# Approximate values from a learned model

CuPd (110)/Al-terminated AlB₂ (0001) was studied in ML-r2SCAN+rVV10 (remark: this method failed a lab check), where its work of separation equals 3.66 J/m². Within ML-r2SCAN with HSE06's shift, amorphous silicon tantalum oxide (Ta/(Si+Ta) = 0.23) (remark: a learned potential made the glass; this method failed a lab check) is found to have an estimated Tauc gap of 5.48 eV.